Estimates for ideal, clean interfaces

Within ML-predicted r2SCAN+rVV10, cubic Mo$_{3}$Si(110) deposited on tetragonal W$_{5}$Si$_{3}$(110) is found to have a separation work of 5.35 J m-2.
orthorhombic PtSi(100) deposited on cubic Ti$_{2}$C(111) was studied in ML-predicted r2SCAN+rVV10, where its separation work equals 4.53 J m-2.